To the reader: each result here is what a machine-learned model estimates the named functional would give, not a calculation or measurement. Some random noise has been added.

Within ML-DFT-HSE06, the binding energy of the complex (> 0 is attractive) for neutral pair from neutral constituents for a Nb substitutional on Si paired with a W substitutional on Si (NbSi–WSi) in zinc-blende SiGe (F-43m, ordered alloy) comes to about 1.92 eV.
ML-DFT-HSE06 | the (Mg_Ge–Pt_i) defect complex in zinc-blende GeSi (F-43m, #216, an ordered alloy) | E_bind (energy cost of separating the pair) for neutral defects | 3.5 eV
At the ML-DFT-HSE06 level, the E$_b$ (neutral pair from neutral constituents, positive means attraction) for a pair made of interstitial Ag and a La substitutional in diamond-cubic Ge is about 2.09 eV.
ML-DFT-HSE06 predicts the Eb (energy released on pairing) for neutral pair from neutral constituents for interstitial Au next to interstitial Zn in diamond-cubic Ge (Fd-3m) to be about 1.3 eV.
In ML-DFT-HSE06, the binding energy (positive if they attract) (between neutral defects) associated with Br(Ge)–H(Ge) in zinc blende SiGe (ordered alloy structure) is 2.96 eV.
With the ML-DFT-HSE06 functional, the pairing energy (neutral defects, positive means attraction) for an O interstitial neighboring a Hf interstitial in Si works out to 0.3 eV.
